Learned estimates of DFT results

When Si8H4Br2O2 (C2/c, #15) is calculated with ML-r²SCAN+rVV10, the hole effective mass is 1.14 m0.
When amorphous Ge20As22Se44Te14 is calculated with ML-r²SCAN+rVV10 (remark: a learned potential made the glass), the elastic modulus is 17.8 GPa.